CH2O2F2·HF (space group P21); ML-r²SCAN+rVV10; electron effective mass m*: 1.14 m_e
monoclinic ZrGe₂O₆ (space group C2/c); ML-r²SCAN; elastic shear modulus: 42.8 GPa